ZnSe (111)A/Rh₂S₃ (010) by ML-r2SCAN+rVV10 -> shortest distance across 2.32 Å
Fd-3m YIr2(111) on I4/mmm Bi2O2Te(103) by ML-r2SCAN+rVV10 -> shortest distance across 2.10 Å
ScGe (001)/Ru (101̄1), coincidence cell 4 by ML-r2SCAN+rVV10 -> shortest distance across 2.38 Å
Pd₁₃Te₃ (100)/BaB₂Se₆ (001) by ML-r2SCAN+rVV10 -> shortest distance across 2.38 Å